A fitted model's guesses.

Calculations on a neutral nitrogen monovacancy in Mn$_{8}$Hf$_{5}$La$_{3}$N$_{14}$ in Pm, no. 6 (N-rich conditions) with ML-r²SCAN yield a formation enthalpy of 1.53 eV.
Calculations on AlBiSeO$_{6}$ in P312, no. 149 (T = 300 K) with ML-r²SCAN yield a κ$_{lat}$ without phonon-isotope scattering of 6.9 W/(m K).
With ML-r²SCAN, we obtain for Pt$_{8}$Nd$_{2}$Si in Amm2, no. 38 (remark: 4f levels left out) a predicted band gap of 0.00 eV.
Calculations on a substitutional iron impurity at the titanium site in SnTi$_{3}$O$_{8}$ in P2, no. 3 with ML-HSE06 (remark: further charges may be stable) yield a charge-state transition level (+1/0) referenced to the VBM of 0.75 eV.
With ML-HSE06, we obtain for the (11$\bar{2}$0) face of GaInZn$_{3}$O$_{6}$ in R3m, no. 160 (from the bulk band edges) an IP of 6.84 eV.
Calculations on Nd3Se4 in Pm-3m with ML-r²SCAN+rVV10, from the Fermi surface yield an average plasma frequency ω$_{p}$ of 3.55 eV.
Calculations on V vacancy in Mn4V2O9 in P21 with ML-r²SCAN with HSE06 band edges (remark: further charges may be stable) yield a charge-state transition level (+1/0) referenced to the VBM of 0.56 eV.
Calculations on a substitutional gallium impurity at the germanium site in Ge$_{2}$TeSe in R3m, no. 160 with ML-DD-RSH-CAM (remark: further charges may be stable) yield a charge-state transition level (0/-1) referenced to the VBM of 0.00 eV.